At the ML-r2SCAN+rVV10 shifted to the HSE06 gap level, C2H3GeN5 (P21/m) shows a direct absorption onset at α = 10 μm⁻¹ of 5.35 eV.